Machine-learning estimates, not calculations

| Compound | Symmetry | Case | Functional | Remark | Result |
|---|---|---|---|---|---|
| wurtzite GaN | P63mc | O on N's site next to Sr on Ga's site | estimated HSE06 | shallow levels aren't counted | ε(0/+) − E_v 0.23 eV |
| hexagonal BN | - | Ca_B-N_i | ML-predicted HSE06 | - | E_bind (energy released on pairing) for (Ca_B-N_i) (q = -4) formed from Ca_B (q = -1) + N_i (q = -3) -0.63 eV |
| rutile TiO2 | - | B_Ti-C_Ti | ML-estimated HSE06 | - | E_bind (energy released on pairing) for (B_Ti-C_Ti) (q = -3) formed from B_Ti (q = -1) + C_Ti (q = -2) 0.38 eV |
| wurtzite AlN | P63mc | C on Al's site next to Mn on Al's site | ML-estimated HSE06 | - | E_bind (energy released on pairing) for (C_Al-Mn_Al) (q = -3) formed from C_Al (q = -2) + Mn_Al (q = -1) 0.01 eV |
| m-ZrO2 | - | Mn_Zr-Sr_Zr | ML-HSE06 | - | E_bind (energy released on pairing) for (Mn_Zr-Sr_Zr) (q = -2) formed from Mn_Zr (q = 0) + Sr_Zr (q = -2) 0.41 eV |
| corundum (Al2O3) | - | S_O-Sn_Al | estimated HSE06 | - | E_bind (energy released on pairing) for (S_O-Sn_Al) (q = -1) formed from S_O (q = 0) + Sn_Al (q = -1) 0.58 eV |
| diamond cubic Si | - | Ba_Si-Cl_Si | ML-HSE06 | shallow levels aren't counted | ε(-/0) − E_v 1.09 eV |
| cubic Y2O3 | - | Mo_Y-v_Y | estimated HSE06 | shallow levels aren't counted | ε(-/0) − E_v 2.79 eV |
| bixbyite In2O3 | Ia-3 | C_In-v_In | ML-estimated HSE06 | - | E_bind (energy released on pairing) for (C_In-v_In) (q = +1) formed from C_In (q = +1) + v_In (q = 0) 1.33 eV |
| ordered Hf0.5Zr0.5O2 | Pc | Fe_Hf-Ti_Zr, chemically ordered alloy | ML-estimated HSE06 | shallow levels aren't counted | ε(3-/2-) − E_v 4.13 eV |
| monoclinic Ga2O3 | - | P_O-v_O | ML-estimated HSE06 | shallow levels aren't counted | ε(3+/5+) − E_v 1.21 eV |
| α-quartz SiO2 | P3221 | Ge_Si-Be_i | estimated HSE06 | - | E_bind (energy released on pairing) for (Ge_Si-Be_i) (q = 0) formed from Ge_Si (q = 0) + Be_i (q = 0) 1.34 eV |
| zinc-blende GaAs | - | La_Ga-W_Ga | ML-predicted HSE06 | - | E_bind (energy released on pairing) for Fermi energy at the conduction band edge 0.17 eV |
| hexagonal La2O3 | P-3m1 | lanthanum-vacancy-assisted migration of lanthanum-site copper, 5- charge state | ML-HSE06 | - | migration barrier 1.28 eV |
| monoclinic HfO2 | P21/c | N_O-N_i | surrogate HSE06 | shallow levels aren't counted | ε(0/+) − E_v 2.42 eV |
| tetragonal GeO2 | - | Co_i-Li_i | surrogate HSE06 | - | E_bind (energy released on pairing) for Fermi energy at the valence band edge -0.77 eV |